Machine-learning estimates, not calculations

ML-estimated hybrid DFT (HSE06) predicts that a defect pair of B on the Hf site and the H interstitial (B_Hf–Hᵢ) in zircon-type HfSiO₄ has a binding energy Eb for neutral defects (> 0 is attractive) of 6.99 eV. surrogate hybrid DFT (HSE06) predicts that a defect pair of substitutional Mg and the Cr interstitial (Mg_C–Crᵢ) in diamond (C) (remark: shallow levels aren't counted) has a trap level Et − Ev (0/−1) of 4.08 eV.